magnesium gallium telluride (MgGa2Te4) (space group I-42m, no. 121) / ML-r²SCAN+rVV10 / hole mass (in the ab plane): 0.49 m_e
manganese chromium titanium oxide (MnCrTiO6) (space group P42nm, no. 102) / ML-DFT-HSE06 / volume: 9.56 Å³ per atom